# Learned estimates of DFT results for known or invented materials

Ni6IrV (space group P4/mmm), (112) surface | ML-RPBE | hydrogen adsorption energy calculated with the RPBE functional -0.58 eV
TiRuO₄ (space group I4₁md) | ML-DFT (r2SCAN) | ΔH_f -2.22 eV per atom
Sr₃As₂P (space group P-62m) | ML-r²SCAN+rVV10 | mean κ_lat at 300 K with no phonon–isotope scattering (r2SCAN phonon BTE) 4.0 W/m·K
CsNiV3O9 (space group P-6c2), Ni and V on each other's sites, charge: 0 | ML-DFT (r2SCAN) | antisite pair formation energy (nearby sites) 2.49 eV
Ca₃P₂ (space group R-3c) | ML-r²SCAN+rVV10 | ΔH_f -1.28 eV per atom
Sb3Ta on amorphous ZrO2 | ML-DFT (r2SCAN) (remark: a learned potential made the glass) | ideal work of separation with unrelaxed surfaces 0.37 J/m2
ZnO (000-1)–Nb₃Os interface | ML-DFT (r2SCAN) | specific interfacial energy -1.30 J/m2
Li₄ScSi₂S₂ (space group P-3m1), neutral vacant S site (Va_S), sulfur chemical potential at its upper limit | ML-DFT (r2SCAN) | formation energy E_f 5.01 eV